| crystal | theory | result |
|---|---|---|
| Pm-3m LuMg(110) on I4/mmm MoSi2(101) | ML-r²SCAN+rVV10 | ΔΦ (LuMg relative to MoSi2) -1.26 eV |
| MgAu(110) grown on hafnium dodecaboride (111) | ML-r²SCAN+rVV10 | ΔΦ (MgAu relative to HfB12) -1.77 eV |
| titanium digermanide (111) grown on niobium phosphide (101) | ML-r²SCAN+rVV10 | ΔΦ (TiGe2 relative to NbP) -0.09 eV |
| Pd7Se2(001) grown on copper germanium telluride (010) | ML-r²SCAN+rVV10 | ΔΦ (Pd7Se2 relative to Cu2GeTe3) 0.32 eV |
| rhodium(111) grown on nickel(111) | ML-r²SCAN+rVV10 | ΔΦ (Rh relative to Ni) 0.20 eV |
| thorium monoselenide (100) grown on titanium trialuminide (112) | ML-r²SCAN+rVV10 | ΔΦ (ThSe relative to TiAl3) -1.59 eV |
| V3S(110) grown on α-W(110), lattice match 2 | ML-r²SCAN+rVV10 | ΔΦ (V3S relative to W) -1.39 eV |
| V3B2(100) grown on ruthenium(0001) | ML-r²SCAN+rVV10 | ΔΦ (V3B2 relative to Ru) -1.24 eV |
| Pm-3m VTc(111) on P63/mmc MnBi(10-11) | ML-r²SCAN+rVV10 | ΔΦ (VTc relative to MnBi) 0.54 eV |
| trinickel diselenide (10-11) grown on Ta4AlC3(0001) | ML-r²SCAN+rVV10 | ΔΦ (Ni3Se2 relative to Ta4AlC3) -0.31 eV |
| ditantalum nitride (11-2-1) grown on ScPd3(111) | ML-r²SCAN+rVV10 | ΔΦ (Ta2N relative to ScPd3) -0.27 eV |
| erbium(0001) grown on platinum digermanide (010) | ML-r²SCAN+rVV10 | ΔΦ (Er relative to PtGe2) -1.28 eV |